ML-r²SCAN predicts that Al6Si5 in C2/m has a resistivity at 300 K of 38.2 μΩ cm.
ML-PBEsol gives SbP$_{2}$Ge$_{7}$ in P4/mnc, tetragonal a resistivity at 300 K of 25.1 μΩ cm.
ML-r²SCAN gives HfMnAs2 in P-6m2 a resistivity at 300 K of 53 μΩ cm.
ML-r²SCAN gives TiB in I41/amd a resistivity at 300 K of 16.8 μΩ cm.
ML-r²SCAN predicts that Hf2SnC in P63/mmc has a resistivity at 300 K of 14.9 μΩ cm.
ML-PBEsol + spin-orbit coupling gives BaY$_{2}$Te$_{3}$ in P2$_{1}$, monoclinic a resistivity at 300 K of 58 μΩ cm.
ML-r²SCAN gives CaSi$_{2}$Ni$_{4}$Rh$_{2}$Au in P4/mmm, tetragonal a resistivity at 300 K of 18.7 μΩ cm.
ML-r²SCAN predicts that LaMnSb$_{3}$ in Pbcm, orthorhombic has a resistivity at 300 K of 46.3 μΩ cm.